Estimates, from a fitted model

Columns: ML-estimated atomic volume [Å^3]; ML-estimated melting temperature T_m [K]; ML-estimated Debye temperature [kelvin]; ML-estimated formation enthalpy [eV per atom]
Nd₀.₁La₁.₉MgCoO₆ is 11.64 1900 444 -2.93
Ba2YbClO6 is 15.52 1600 310 -2.41
NdIn₀.₁Hg₀.₉ is 27.0 1300 163 -0.58
NaYP2Pb4CO7 is 17.10 1200 237 -1.82
Bi₂Te₁.₂₇S₁.₇₃ is 29.1 960 178 -0.25
FGa₂H₈KO₁₂P₂ (Pba2, orthorhombic) is 10.23 790 432 -1.85